Compound & Space group & System & Functional & Remark & Result \\
\hline
amorphous Sc21P8Se71 & - & - & ML-r2SCAN & a learned potential made the glass & static k value 13.4 \\
SrSe(100)/cubic SrZrO$_{3}$(110) interface & - & - & ML-r2SCAN+rVV10 with HSE06 band edges & - & valence band offset (film relative to the substrate) 1.90 eV \\
a-Fe-P-Ni-Si (18 at.% P, 12 at.% Ni and 5 at.% Si, balance Fe) & - & - & ML-r2SCAN & a learned potential made the glass & density 7.15 g/cm3 \\
Mg2FeRh4Ge & P4/mmm & - & ML-r2SCAN & - & formation energy from the elements -0.56 eV/atom \\
non-crystalline Se-Sb-Te-Ge (31 at.% Sb, 14 at.% Te and 3 at.% Ge, balance Se) & - & - & ML-r2SCAN+D3 & a learned potential made the glass & form. energy -0.12 eV/atom \\
TiNb2C3 & Immm & (010) surface & an ML model of the study of adsorption in HSE06 (starting from r2SCAN's structures) & - & HSE06-calculated hydrogen adsorption energy ΔE_H 0.12 eV \\
junction between In$_{0.0625}$Al$_{0.1875}$Ga$_{0.75}$Sb and In$_{0.125}$Al$_{0.875}$As$_{0.3125}$Sb$_{0.6875}$, pseudomorphic on In$_{0.375}$Al$_{0.625}$Sb(001) & - & - & ML-HSE06 with spin–orbit coupling & this method failed a lab check & valence band offset (first layer relative to the second layer) 0.36 eV \\
Zr$_{6}$Si$_{5}$Ni$_{6}$Pd$_{6}$Rh$_{12}$ & R-3m, #166 & - & ML-r2SCAN, quasi-harmonic to first order & - & mean linear thermal expansion coefficient at 300 K from r2SCAN 9.2 ppm/K \\
LiNa$_{2}$CN$_{2}$ & P4/nmm, #129 & - & ML-r2SCAN+rVV10 & - & predicted E$_{g}$ 0.00 eV \\
PdIr$_{2}$Sc & Fm-3m, #225 & (331) surface plane & ML-r2SCAN & - & electron work function 4.26 eV \\
VBi$_{31}$O$_{32}$Se$_{16}$ & P4mm, #99 & - & ML-r2SCAN & - & predicted E$_{g}$ 0.53 eV \\
In$_{2}$BaO$_{4}$ & Cmcm, #63 & - & ML-r2SCAN & - & optical dielectric constant 4.45 \\